Rough figures, taken from calculations and perturbed at random.

In approximate DFT (r2SCAN), the ΔE (main interface site → interstitial site in bulk Si0.5Ge0.5) associated with O as an interstitial at the interface of Si0.5Ge0.5 on Si(110) (1.19×10¹⁴ per cm²) (remark: the alloy is an ordered stand-in) is about 0.00 eV.
The value we adopt for the approximate DFT (r2SCAN) site energy when replacing germanium in the interior of Si0.5Ge0.5, with the main interface site taken as zero of Sb in place of Ge or Si at the interface of Si0.5Ge0.5 on Si(111) (1.95×10¹⁴ per cm²) (remark: the alloy is an ordered stand-in) is about 0.04 eV.
Result for substitutional S on the As site at the In0.25Ga0.75As/GaAs(001) interface (incorporated dose: 1.56x10^14 at/cm2), approximate DFT (r2SCAN) level, site energy when replacing arsenic in the interior of GaAs, with the main interface site taken as zero: 0.1 eV.
Question: For boron occupying the germanium site at the interface of GaAs grown on (001)-oriented germanium (incorporated dose: 1.55x10^14 at/cm2), what is the relative energy when substituting for Ge in the first Ge atomic layer (main interface site = 0) in approximate DFT (r2SCAN)? Answer: 0.0 eV.
The short answer is that the approximate DFT (r2SCAN) site energy when replacing aluminum in the interior of Al0.25Ga0.75N, with the main interface site taken as zero for substitutional Zn on the Al or Ga site at the Al0.25Ga0.75N/GaN(0001) heterointerface (incorporated dose: 2.85x10^14 at/cm2) is 0.09 eV.
We report the approximate DFT (r2SCAN) site energy when replacing a host atom in the second germanium atomic layer, with the main interface site taken as zero for Cu in an interfacial interstitial site of the Ge-on-Si0.25Ge0.75(001) heterostructure (incorporated dose: 1.59x10^14 at/cm2) (remark: another sort of site lies lower; the alloy is an ordered stand-in) as -0.5 eV.
The approximate DFT (r2SCAN) value of the ΔE vs. main interface site (Sb site, GaSb atomic layer 1) for P in place of Sb at the interface of InAs on GaSb(001) (1.33×10¹⁴ per cm²) is about 0.00 eV.
The table lists the approximate DFT (r2SCAN) site energy when replacing gallium in the interior of Al0.5Ga0.5As, with the main interface site taken as zero for substitutional Si on the Al or Ga site at the Al0.5Ga0.5As/GaAs(001) heterointerface (incorporated dose: 1.56x10^14 at/cm2) as about 0.0 eV.
In the case of substitutional N on the Sb site at the InAs/GaSb(001) interface (incorporated dose: 1.33x10^14 at/cm2), the E(Sb site, GaSb atomic layer 3) − E(main interface site) from approximate DFT (r2SCAN) is about 0.33 eV.
The entry for Cu as an interstitial at the interface of Si0.5Ge0.5 on Si(111) (1.95×10¹⁴ per cm²) (remark: another sort of site lies lower; the alloy is an ordered stand-in) records the approximate DFT (r2SCAN) ΔE (main interface site → interstitial site in Si interior) as -0.03 eV.
For the Si-on-Si0.75Ge0.25(001) heterojunction with Bi incorporated on an interfacial Ge or Si lattice site (incorporated dose: 1.66x10^14 at/cm2) (remark: the alloy is an ordered stand-in), we find the approximate DFT (r2SCAN) energy difference ΔE (Ge site in the 2nd Si0.75Ge0.25 atomic plane minus main interfacial site) to be 0.01 eV.
Approximate DFT (r2SCAN) relative energy E_rel at the gallium site in the 4th atomic plane of GaAs (main interface site as reference) for substitutional Cd on the Al or Ga site at the Al0.5Ga0.5As/GaAs(001) heterointerface (incorporated dose: 1.56x10^14 at/cm2): about 0.0 eV.
For the solute energy relative to the main interface site (Si site, third atomic layer on the Si side) for bismuth occupying the silicon site at the interface of GaP grown on (001)-oriented silicon (incorporated dose: 1.69x10^14 at/cm2), the approximate DFT (r2SCAN) value is about -0.03 eV.
With exchange and correlation described by approximate DFT (r2SCAN), the relative energy when substituting for Si in the first Si atomic layer (main interface site = 0) for the Si0.75Ge0.25/Si(110) heterojunction with Pb on an interfacial Ge or Si site (incorporated dose: 1.19x10^14 at/cm2) (remark: the alloy is an ordered stand-in) is about 0.01 eV.
Density functional theory with approximate DFT (r2SCAN) puts the ΔE vs. main interface site (In site, In0.5Ga0.5P atomic layer 1) for substitutional Al on the Ga or In site at the In0.5Ga0.5P/GaAs(001) heterointerface (incorporated dose: 1.56x10^14 at/cm2) at 0.1 eV.
Using approximate hybrid DFT (HSE06), we find that the ΔE (main interface site → interstitial site in bulk Si0.5Ge0.5) for interstitial Na at the Si0.5Ge0.5/Ge(001) interface (incorporated dose: 1.55x10^14 at/cm2) (remark: the alloy is an ordered stand-in) is 0.06 eV.
